Estimated by a model fitted to DFT

compound, case, theory, binding energy when E_F lies at mid-gap [eV]
m-HfO2, complex of N replacing an O atom and a vacancy on the O site, ML-HSE06, 0.85